Compound & Space group & Method & c_V(298 K) [kJ/(kg K)] \\
\hline
SrCa3Ni8S9O3 & P21/c & ML-r2SCAN & 0.519 \\
Fr3CsCu2Au2Br12 & I4/mmm & ML-r2SCAN+rVV10 & 0.217 \\
Ag1 Au1 Pd2 Pt2 Se2 & P3m1 & ML-r2SCAN & 0.180 \\
K2Zr(C2O4)3·2H2O & C2/c & ML-r2SCAN+rVV10 & 0.801 \\
Cl6 Er1 Na3 & P21/c & ML-r2SCAN+rVV10 & 0.528 \\
Cu1 O4 Tl1 Zn2 & I-42m & ML-r2SCAN+U & 0.360 \\
Ba3 Ca1 O6 Rh1 & R-3c & ML-r2SCAN & 0.360 \\
Ca3Te5Pb3 & C2 & ML-r2SCAN+rVV10 & 0.195 \\
B1 O3 Y1 & P21/c & ML-r2SCAN+rVV10 & 0.543 \\
Li3 Ta1 Te4 & P-43m & ML-r2SCAN+rVV10 & 0.258 \\
sodium selenide & Fm-3m & ML-r2SCAN+rVV10 & 0.577 \\
lanthanum stannate & C2/m & ML-r2SCAN & 0.349 \\